Properties predicted by machine learning for materials that may not exist (not calculations)

crystal, theory, remark, density [g/cc]
"amorphous Nb–Ta–Zr (73 at.% Nb, 16 at.% Ta and 11 at.% Zr)", ML-r²SCAN, a learned potential made the glass, 9.21